ML estimates for materials that may not exist.

Within ML-r2SCAN, Cd2(PO4)(OH) [P-1] is found to have an elastic stiffness constant C44 of 29.8 GPa.